Estimates from a network trained on simulations for possibly hypothetical materials (not simulated directly)

At the ML-HSE06 level, the (010) surface of Nd2PtO4 (Cmce) (from the bulk band edges) (remark: 4f levels left out) shows a VBM depth below vacuum of 5.44 eV.
At the ML-r2SCAN+U level, AgZnCl6 (P21/c) (remark: without LO-TO splitting) shows an ω_max(Γ) of 360 cm^-1.
According to ML-r2SCAN, La₂Sc₁₇Cu₄Ag₃ (C2/m) has a shear modulus μ of 32.2 GPa.
According to ML-HSE06, K₃Tl₃PbBr₈ (P3̄m1) has an estimated energy gap of 3.86 eV.
At the ML-r2SCAN level, Y₃Sc₉In₃TeC₇ (Cccm) shows an electrical resistivity at 300 K of 46.3 μΩ·cm.
According to ML-r2SCAN, a (011) slab of CoSb₂Te₅ (P1) has a vacuum work function of 4.80 eV.
At the ML-r2SCANh level, ZnGaON (Pca21) shows an ion-clamped dielectric constant of 4.49.
At the ML-r2SCAN level, Y in dilute solid solution in Au shows a solution energy E_sol (elemental solute reference) of -2.72 eV.
At the ML-r2SCAN level, W6NiZn3N2 (P21) shows a formation energy from the elements of -0.14 eV atom⁻¹.
According to ML-r2SCAN, Zn2NbIn (Fm-3m) has a bulk modulus B0 of 126 GPa.
According to ML-RPBE, a (100) slab of LaNi₄Co₈ (I4/mmm) has an Ead of H using RPBE of -0.55 eV.
According to ML-r2SCAN+rVV10, HgBe₂Se₃ (Cmc2₁) has a bulk modulus B0 of 71 GPa.
At the ML-r2SCAN level, the (100) surface of La2Au3Zn5 (Ibam) shows a vacuum work function of 3.72 eV.
At the ML-r2SCAN level, a (110) slab of NaSbTe₂ (C2/c) (from the bulk band edges) shows a VBM depth below vacuum of 4.08 eV.
At the ML-r2SCAN level, amorphous AlMgB (atomic ratio Al:Mg:B = 51:42:7) (remark: a learned potential made the glass; the modulus is about 15% above a fully relaxed glass's) shows a Young's modulus (Y) of 62 GPa.
At the ML-HSE06 + spin-orbit coupling level, GaSb/InAs₀.₇₅P₀.₂₅ (substrate: InP(110)) (remark: this method failed a lab check) shows an Ev(GaSb) - Ev(InAs₀.₇₅P₀.₂₅) of 0.82 eV.